Surrogate-model predictions

I4/mcm Nb5Si3(100) on R-3c Fe2O3(10-11); estimated r2SCAN+rVV10 (remark: this method failed a lab check: work of separation); work of separation: 3.5 J/m²
fcc Pd(111)/Cu3Au-type PaIr3(110); estimated r2SCAN+rVV10; work of separation: 4.2 J/m²
fcc Pd(100)/cubic Lu2Ti2O7(100); estimated r2SCAN+rVV10 (remark: this method failed a lab check: work of separation); work of separation: 1.1 J/m²
α-Pa(110)/rhombohedral Zr3O(0001); estimated r2SCAN+rVV10; work of separation: 3.7 J/m²
wolframite-type InTaO4(010)/Pb(111) interface; estimated r2SCAN+rVV10 (remark: this method failed a lab check: a work of adhesion's change between two substrates); work of separation: 0.7 J/m²
fluorite-type PtIn2(111)/trigonal SrMg2As2(0001); estimated r2SCAN+rVV10 (remark: this method failed a lab check: work of separation); work of separation: 1.6 J/m²
hexagonal Hf(0001)/hexagonal NbN(10-11); estimated r2SCAN+rVV10; work of separation: 4.2 J/m²
cubic LaSn3(110)/cubic K2SnCl6(100); estimated r2SCAN+rVV10 (remark: this method failed a lab check: work of separation); work of separation: 0.7 J/m²
B20 PdGa(111)/cubic BAs(111)A; estimated r2SCAN+rVV10 (remark: this method failed a lab check: work of separation); work of separation: 2.8 J/m²
tetragonal TeO2(101)/trirutile ZnSb2O6(100); estimated r2SCAN+rVV10; work of separation: 0.9 J/m²
cubic LaMg(100)/L12 VRh3(100); estimated r2SCAN+rVV10; work of separation: 3.7 J/m²
Pm-3m TbZn(100) on P42/nmc HfO2(100); estimated r2SCAN+rVV10 (remark: this method failed a lab check: work of separation); work of separation: 2.2 J/m²
bcc Li(111)/tetragonal SrHBr(001); estimated r2SCAN+rVV10 (remark: this method failed a lab check: work of separation); work of separation: 0.3 J/m²
Fd-3m ZrMo2(110) on Pm-3m ThTe(110); estimated r2SCAN+rVV10; work of separation: 2.9 J/m²
fcc Pt(110)/monoclinic LaTaO4(001); estimated r2SCAN+rVV10 (remark: this method failed a lab check: work of separation); work of separation: 1.4 J/m²
tetragonal NbPd3(001)/half-Heusler DyNiSb(100); estimated r2SCAN+rVV10 (remark: this method failed a lab check: work of separation); work of separation: 3.2 J/m²
D03 LaMg3(100)/hexagonal TaB2(0001); estimated r2SCAN+rVV10; work of separation: 3.1 J/m²
orthorhombic Na2S5(110)/orthorhombic LaYO3(100); estimated r2SCAN+rVV10; work of separation: 0.7 J/m²
cubic YIr2(111)/hexagonal Ta2AlC(0001); estimated r2SCAN+rVV10; work of separation: 4.6 J/m²
γ′-Cu3Al(100)/hexagonal MgB2(10-10); estimated r2SCAN+rVV10; work of separation: 3.1 J/m²
P4/nmm AcOBr(001) on 6H SiC(10-10); estimated r2SCAN+rVV10; work of separation: 0.5 J/m²
hexagonal MoSe2(0001)/tetragonal Cs2HgO2(101); estimated r2SCAN+rVV10; work of separation: 0.2 J/m²
tetragonal Sr4P2O(001)/M'-GdTaO4(11-1); estimated r2SCAN+rVV10; work of separation: 0.8 J/m²
rock salt-type CaO(110)/Re(0001) interface; estimated r2SCAN+rVV10 (remark: this method failed a lab check: a work of adhesion's change between two substrates); work of separation: 1.6 J/m²
rutile IrO2(110)/tetragonal WSi2(101); estimated r2SCAN+rVV10; work of separation: 3 J/m²
trigonal Ag2F(10-10)/cubic InP(110); estimated r2SCAN+rVV10 (remark: this method failed a lab check: work of separation); work of separation: 1.2 J/m²
Fd-3m PrMg2(111) on Fm-3m SrSe(100); estimated r2SCAN+rVV10 (remark: this method failed a lab check: work of separation); work of separation: 0.8 J/m²
TiO2(110) (P42/mnm)/rhombohedral KDyS2(0001); estimated r2SCAN+rVV10; work of separation: 0.3 J/m²
Pm-3m FeNi3(100) on P63/mmc TiSe(10-10); estimated r2SCAN+rVV10; work of separation: 3.3 J/m²
tetragonal PdHg(101)/tetragonal TiAl3(101); estimated r2SCAN+rVV10; work of separation: 2.8 J/m²
Fm-3m PrH2(111) on I4/mmm In(101); estimated r2SCAN+rVV10; work of separation: 1.2 J/m²
tetragonal Hf3Ge2(110)/δ-Ni2Si(100); estimated r2SCAN+rVV10; work of separation: 4.4 J/m²